Approximate values: calculated results with some random noise added.

Within approximate dielectric-dependent hybrid+SOC, the VBM of the first layer relative to the second layer for β-Al0.25Ga1.75O3/β-Al1.25In0.5Ga0.25O3 on β-Ga2O3(001) (remark: this method failed a lab check: barrier for holes) comes to about 0.1 eV.
The approximate HSE06+SOC prediction for the VBM of the first layer relative to the second layer of the Hg0.3125Mg0.6875Se0.6875Te0.3125/In0.3125Al0.6875As0.3125Sb0.6875 heterojunction (substrate: GaSb(110)) is about -1.05 eV.
If you need the VBM of the first layer relative to the second layer for the InAs0.1875Sb0.8125/In0.9375Ga0.0625Sb heterojunction (substrate: In0.8125Al0.1875Sb(001)) (remark: a layer has next to no gap), approximate HSE06+SOC gives about -0.17 eV.
The VBM of the first layer relative to the second layer that approximate HSE06+SOC assigns to the In0.25Al0.1875Ga0.5625As/In0.375Al0.625As0.75Sb0.25 heterojunction (substrate: AlP0.5Sb0.5(001)) is about -0.45 eV.
At the approximate HSE06+SOC level, the VBM of the first layer relative to the second layer for the Cd0.1875Mg0.8125Se/CdS heterojunction (substrate: InP(001)) is about 0.09 eV.
The approximate HSE06+SOC value of the VBM of the first layer relative to the second layer for the InP/In0.6875Al0.0625Ga0.25As heterojunction (substrate: InP(110)) is about -0.47 eV.
With the approximate dielectric-dependent hybrid+SOC functional, the VBM of the first layer relative to the second layer for the β-Al0.75In0.25GaO3/β-Al0.75Ga1.25O3 heterojunction (substrate: β-Ga2O3(−201)) (remark: this method failed a lab check: barrier for holes) works out to about 0.3 eV.
The approximate HSE06+SOC VBM of the first layer relative to the second layer for the Si/Ge0.96875Sn0.03125 heterojunction (substrate: Si0.5Ge0.5(001)) is about -0.9 eV.
For reference, the approximate HSE06+SOC VBM of the first layer relative to the second layer for the Zn0.1875Cd0.5625Mg0.25S0.9375Te0.0625/CdS heterojunction (substrate: MgS0.8125Te0.1875(001)) is 0.09 eV.
Using approximate dielectric-dependent hybrid+SOC, we find that the VBM of the first layer relative to the second layer for the SrGeO3/KTaO3 heterojunction (substrate: SrTiO3(001)) is about 0.42 eV.
This section concerns the In0.6875Al0.3125As0.1875P0.8125/InAs0.5P0.5 heterojunction (substrate: InP(110)), whose VBM of the first layer relative to the second layer in approximate HSE06+SOC is about -0.3 eV.
For a system consisting of the Ba0.5Sr0.5TiO3/SrSnO3 heterojunction (substrate: SrSnO3(001)), the approximate dielectric-dependent hybrid+SOC VBM of the first layer relative to the second layer is 1.00 eV.
The short answer is that the approximate dielectric-dependent hybrid+SOC VBM of the first layer relative to the second layer for the β-Al1.25In0.25Ga0.5O3/β-Al1.25Ga0.75O3 heterojunction (substrate: β-Al0.75Ga1.25O3(−201)) (remark: this method failed a lab check: barrier for holes) is 0.02 eV.
Going by approximate dielectric-dependent hybrid+SOC, the VBM of the first layer relative to the second layer for the Y0.5Bi0.5InO3/PbTiO3 heterojunction (substrate: PbTiO3(001)) should be about -0.18 eV.
The table lists the approximate HSE06+SOC VBM of the first layer relative to the second layer for InAs0.1875P0.8125/In0.875Al0.125As0.25P0.75 on InP(110) as 0.11 eV.
Method: approximate HSE06+SOC; property: VBM of the first layer relative to the second layer; structure: the GaAs0.375Sb0.625/In0.75Ga0.25As heterojunction (substrate: InP0.875Sb0.125(001)); value: about 0.50 eV.
